{"formula": "GaSb/In0.125Al0.875As0.375Sb0.625 heterojunction (substrate: InAs(001))", "xc": "ML-HSE06 + SOC", "remark": "this method failed a lab check", "VBO (first layer relative to the second layer) [eV]": 0.57}
{"formula": "In0.4375Ga0.5625As0.1875Sb0.8125/InAs on In0.34Al0.66As(001)", "xc": "ML-HSE06 + SOC", "remark": "this method failed a lab check", "VBO (first layer relative to the second layer) [eV]": 0.75}
{"formula": "In0.3125Al0.1875Ga0.5As0.3125P0.6875/InxAl1−xAs (x = 0.0625) heterojunction (substrate: InAs(110))", "xc": "ML-HSE06 + SOC", "remark": "this method failed a lab check", "VBO (first layer relative to the second layer) [eV]": 0.18}
{"formula": "InAs/InxAl1−xAs (x = 0.3125) heterojunction (substrate: In0.25Ga0.75As(001))", "xc": "ML-HSE06 + SOC", "remark": "this method failed a lab check", "VBO (first layer relative to the second layer) [eV]": 0.57}
{"formula": "MgS1−xTex (x = 0.6875)/InP heterojunction (substrate: ZnTe(001))", "xc": "ML-HSE06 + SOC", "remark": "this method failed a lab check", "VBO (first layer relative to the second layer) [eV]": -0.41}
{"formula": "Al0.6875Ga0.3125As0.4375P0.5625/CdxMg1−xS (x = 0.3125) heterojunction (substrate: Ge(110))", "xc": "ML-HSE06 + SOC", "remark": "this method failed a lab check", "VBO (first layer relative to the second layer) [eV]": 1.80}
{"formula": "InxGa1−xAs (x = 0.3125)/Al0.9375Ga0.0625As0.375P0.625 heterojunction (substrate: GaAs(001))", "xc": "ML-HSE06 + SOC", "remark": "this method failed a lab check", "VBO (first layer relative to the second layer) [eV]": 0.86}
{"formula": "InAs1−xSbx (x = 0.1875)/In0.4375Al0.5625As0.5Sb0.5 heterojunction (substrate: GaSb(001))", "xc": "ML-HSE06 + SOC", "remark": "this method failed a lab check", "VBO (first layer relative to the second layer) [eV]": 0.10}
{"formula": "GaAs1−xSbx (x = 0.4375)/In0.125Al0.75Ga0.125As heterojunction (substrate: GaAs(001))", "xc": "ML-HSE06 + SOC", "remark": "this method failed a lab check", "VBO (first layer relative to the second layer) [eV]": 0.98}
{"formula": "HgxCd1−xS (x = 0.5)/Cd0.125Mg0.875S0.9375Se0.0625 heterojunction (substrate: InP(001))", "xc": "ML-HSE06 + SOC", "remark": "this method failed a lab check", "VBO (first layer relative to the second layer) [eV]": 0.82}
{"formula": "InxAl1−xSb (x = 0.625)/InxGa1−xSb (x = 0.5) heterojunction (substrate: In0.375Al0.625Sb(001))", "xc": "ML-HSE06 + SOC", "remark": "this method failed a lab check", "VBO (first layer relative to the second layer) [eV]": -0.12}
{"formula": "Hg0.1875Cd0.8125Se0.875Te0.125/GaSb on ZnTe(001)", "xc": "ML-HSE06 + SOC", "remark": "this method failed a lab check", "VBO (first layer relative to the second layer) [eV]": -1.07}
{"formula": "InxGa1−xAs (x = 0.9375)/In0.5Al0.5As0.5Sb0.5 heterojunction (substrate: GaSb(001))", "xc": "ML-HSE06 + SOC", "remark": "this method failed a lab check", "VBO (first layer relative to the second layer) [eV]": -0.10}
{"formula": "In0.25Ga0.75As0.3125Sb0.6875/Al0.5Ga0.5Sb on GaSb(001)", "xc": "ML-HSE06 + SOC", "remark": "this method failed a lab check", "VBO (first layer relative to the second layer) [eV]": 0.12}
{"formula": "In0.125Ga0.875As0.6875P0.3125/Si1−xGex (x = 0.53125) heterojunction (substrate: GaAs(110))", "xc": "ML-HSE06 + SOC", "remark": "this method failed a lab check", "VBO (first layer relative to the second layer) [eV]": -0.35}
{"formula": "In0.75Ga0.25As0.4375P0.5625/InxAl1−xAs (x = 0.0625) heterojunction (substrate: InAs(001))", "xc": "ML-HSE06 + SOC", "remark": "this method failed a lab check", "VBO (first layer relative to the second layer) [eV]": 0.12}